# Neural-network predictions (not first-principles results)

Calculations on Co₂MnSi(111) on a cubic CdSe(110) substrate with ML-r²SCAN+rVV10 with HSE06 band edges (remark: this method failed a lab check) yield an n-SBH of -0.24 eV.
With ML-r²SCAN+rVV10 with HSE06 band edges, we obtain for Ru(0001) on a Li₂S(111) substrate (remark: this method failed a lab check) an n-SBH of 1.28 eV.
Calculations on PrCd(100) on a PtP₂(100) substrate with ML-r²SCAN+rVV10 with HSE06 band edges (remark: this method failed a lab check; 4f levels left out) yield an n-SBH of 1.05 eV.
Calculations on Ru₂Si(001) on a KZnF₃(100) substrate with ML-r²SCAN+rVV10 with HSE06 band edges (remark: this method failed a lab check) yield an n-SBH of 2.78 eV.